Surrogate-model predictions

crystal & space group & case & method & migration barrier [eV] \\
\hline
BeO & P63mc & Na migration by the vacancy mechanism, wurtzite, on Be's site, paired with a vacancy of Be, charge -3 & estimated DFT-HSE06 & 2.24 \\